Task: estimate the ML-r2SCAN+rVV10 result for GeON glass (37.7 at.% Ge, 36.1 at.% O and 26.2 at.% N) (remark: a learned potential made the glass).
Answer: formation energy -1.04 eV/atom

Q: What does ML-r2SCAN+rVV10 give for silicon phosphorus boron oxide glass (P/(Si+P+B) = 0.14, B/(Si+P+B) = 0.13) (remark: a learned potential made the glass)?
A: The formation energy is -2.81 eV/atom.

Task: estimate the ML-r2SCAN+rVV10 result for Si–Sb–B–Se glass (29 at.% Si, 20 at.% Sb, 22 at.% B and 29 at.% Se) (remark: a learned potential made the glass).
Answer: formation energy -0.04 eV/atom

Task: estimate the ML-r2SCAN+rVV10 result for silicon potassium niobium oxide glass (K/(Si+K+Nb) = 0.41, Nb/(Si+K+Nb) = 0.12) (remark: a learned potential made the glass).
Answer: formation energy -2.78 eV/atom

Q: What does ML-r2SCAN+rVV10 give for indium lead oxide glass (Pb/(In+Pb) = 0.18) (remark: a learned potential made the glass)?
A: The formation energy is -1.74 eV/atom.

Q: What does ML-r2SCAN+rVV10 give for amorphous Ca46Al41S13 oxide (remark: a learned potential made the glass)?
A: The formation energy is -3.18 eV/atom.

Q: What does ML-r2SCAN+rVV10 give for Ga–Ge–Se–S glass (22 at.% Ga, 50 at.% Ge, 15 at.% Se and 13 at.% S) (remark: a learned potential made the glass)?
A: The formation energy is -0.15 eV/atom.

Task: estimate the ML-r2SCAN+rVV10 result for amorphous Ti32Ta28Hf25La15 oxide (remark: a learned potential made the glass).
Answer: formation energy -3.41 eV/atom

Q: What does ML-r2SCAN+rVV10 give for hafnium lanthanum zirconium titanium oxide glass (La/(Hf+La+Zr+Ti) = 0.31, Zr/(Hf+La+Zr+Ti) = 0.14, Ti/(Hf+La+Zr+Ti) = 0.1) (remark: a learned potential made the glass)?
A: The formation energy is -3.72 eV/atom.

Q: What does ML-r2SCAN+rVV10 give for Ge–Sb–Te–Se glass (13 at.% Ge, 27 at.% Sb, 25 at.% Te and 35 at.% Se) (remark: a learned potential made the glass)?
A: The formation energy is -0.09 eV/atom.

Task: estimate the ML-r²SCAN result for Ni–Pd–P–N glass (61 at.% Ni, 16 at.% Pd, 3 at.% P and 20 at.% N) (remark: a learned potential made the glass).
Answer: formation energy 0.11 eV/atom

Q: What does ML-r2SCAN+rVV10 give for SiBON glass (21.8 at.% Si, 14.5 at.% B, 60.5 at.% O and 3.2 at.% N) (remark: a learned potential made the glass)?
A: The formation energy is -2.70 eV/atom.